Machine-learning estimates, not calculations

According to ML-HSE06 hybrid DFT, the F-Mo pair (F_C–Mo_C) in 4H-silicon carbide (remark: shallow levels aren't counted) has a (1+/0) CTL above the VBM of 2.35 eV. According to estimated HSE06 hybrid DFT, the Al-Cu pair (Al_Hf–Cu_i) in monoclinic hafnium dioxide has an E_b (Al_Hf^1- + Cu_i^1+ ⇌ (Al_Hf-Cu_i)^0, energy released on pairing) of 1.07 eV.